Machine-learning estimates, not calculations

orthorhombic Hf₃AlN(021)/tetragonal HfH₂(101) junction
functional: ML-r2SCAN+rVV10
work of separation: 3.04 J/m2

tetragonal MoO₂(100)/tetragonal Pt₂Si(100) junction
functional: ML-r2SCAN+rVV10
work of separation: 1.09 J/m2

tetragonal CuAl₂(211)/tetragonal MnF₂(100) junction
functional: ML-r2SCAN+rVV10
remark: this method failed a lab check: work of separation
work of separation: 1.01 J/m2

hexagonal CrSb(101̄0)/tetragonal Nb₅Se₄(110) junction
functional: ML-r2SCAN+rVV10
work of separation: 0.88 J/m2

hexagonal Dy(101̄0)/orthorhombic FeP₂(101) junction
functional: ML-r2SCAN+rVV10
remark: this method failed a lab check: work of separation
work of separation: 3.7 J/m2

P21/m MoTe2(001) on Cmcm CaAg(010)
functional: ML-r2SCAN+rVV10
work of separation: 1.09 J/m2

Al3Sc(111) on V-ended V3Si(001) (A15 structure)
functional: ML-r2SCAN+rVV10
remark: this method has passed no lab check, and failed one on pairs that react
work of separation: 3.26 J/m2

cubic PtSn₂(111)/rhombohedral Ba₂NF(0001) junction
functional: ML-r2SCAN+rVV10
remark: this method failed a lab check: work of separation
work of separation: 0.63 J/m2

tetragonal TaO₂(100)/cubic RbBr(100) junction
functional: ML-r2SCAN+rVV10
remark: this method failed a lab check: work of separation
work of separation: 0.42 J/m2

cubic Pt(110)/tetragonal AgInSe₂(101) junction
functional: ML-r2SCAN+rVV10
remark: this method failed a lab check: work of separation
work of separation: 2.23 J/m2

monoclinic NbTe₂(101̄)/tetragonal AgInSe₂(110) junction
functional: ML-r2SCAN+rVV10
remark: this method failed a lab check: work of separation
work of separation: 0.21 J/m2

Pb(001)/GaN(101̄0) (wurtzite structure)
functional: ML-r2SCAN+rVV10
remark: this method failed its lab check
work of separation: 0.91 J/m2